Learned estimates of DFT results for materials that may not exist

ML-r²SCAN with spin–orbit coupling predicts that CdGa2HgSb2S2 (P21/c) has a r2SCAN gap with the coupling of 0.16 eV.